Neural-network predictions for materials that may not exist (not calculations).

rocksalt-derived NbMg2N3 in C2/m, neutral nitrogen-site vacancy (VN), N-rich / ML-r2SCAN / formation energy: 3.02 eV
Li12K8S6O9 in Pnma / ML-r2SCAN+rVV10 / effective mass (holes): 3.9 m_0
melt-quenched amorphous Te0.62S0.38 / ML-r2SCAN+D3 (remark: a learned potential made the glass) / E_form: 0.10 eV/atom
Rh2Pd2NdLa3(001) slab in Pmmn / ML-r2SCAN / work function Φ: 2.54 eV
amorphous Si92Lu8 oxynitride with 38% N / ML-r2SCAN+rVV10 (remark: a learned potential made the glass) / E_form: -2.20 eV/atom
amorphous As40Se27S27Ga6 / ML-r2SCAN+rVV10 (remark: a learned potential made the glass) / E_form: -0.12 eV/atom
Sr2ZnP2 in Pmmn / ML-r2SCAN+rVV10 / conduction-band effective mass: 0.43 m_0
KHC4O4F2 in P-3m1 / ML-r2SCAN+rVV10 / compression modulus: 21.4 GPa
Al2AsSe(111) slab in P4/mmm / ML-r2SCAN / work function Φ: 4.34 eV
Y9Zn2GeAs5Ru3 in Fm-3m / ML-r2SCAN / predicted Eg: 0.00 eV
amorphous Hf0.7Nb0.3O1.56N0.39 on GaN / ML-r2SCAN with hybrid band edges (remark: a learned potential made the glass; this method failed a lab check) / conduction band discontinuity ΔEc (positive if higher in Hf0.7Nb0.3O1.56N0.39): 0.69 eV
CF3·3HF in R-3 / ML-r2SCAN+rVV10 / predicted Eg: 7.66 eV